These calculated values have been blurred a little, so none is exact

* bixbyite In₂O₃, H–Si defect pair (Hᵢ–Si_In): approximate DFT-HSE06 E_bind (positive = bound) for EF at the CBM 0.59 eV
* ferroelectric orthorhombic HfO₂, Ta–Mg defect pair (Ta_Hf–Mg_Hf): approximate DFT-HSE06 (remark: the host may rearrange around Mg_Hf(0)) E_bind (positive = bound) for neutral pair from neutral constituents 3.53 eV
* 4H-SiC (space group #186), Si–S defect pair (Si_C–S_C): approximate DFT-HSE06 E_bind (positive = bound) for neutral pair from neutral constituents 0.2 eV
* corundum (Al₂O₃), Ge–C defect pair (Ge_Al–C_O): approximate DFT-HSE06 E_bind (positive = bound) for (C_O-Ge_Al)¹⁻ from C_O²⁻ + Ge_Al¹⁺ 2.78 eV
* diamond cubic Si (space group #227), Na–Ge defect pair (Naᵢ–Ge_Si): approximate DFT-HSE06 E_bind (positive = bound) for neutral pair from neutral constituents 0.6 eV
* InGaZnO₄ (space group #10), Hf–Hf defect pair (Hf_In–Hf_In), alloy with ordered site occupancy: approximate DFT-HSE06 E_bind (positive = bound) for (Hf_In-Hf_In)²⁺ from Hf_In¹⁺ + Hf_In¹⁺ 0.36 eV
* wurtzite GaN (space group P63mc), Ca on Ga's site next to Ca on Ga's site: approximate DFT-HSE06 (remark: the host may rearrange around Ca_Ga–Ca_Ga(+1)) E_bind (positive = bound) for (Ca_Ga-Ca_Ga)¹⁺ from Ca_Ga⁰ + Ca_Ga¹⁺ 0.3 eV
* HfZrO₄ (space group #7), Sr–La defect pair (Sr_Hf–La_Hf), alloy with ordered site occupancy: approximate DFT-HSE06 E_bind (positive = bound) for (La_Hf-Sr_Hf)³⁻ from La_Hf¹⁻ + Sr_Hf²⁻ -0.08 eV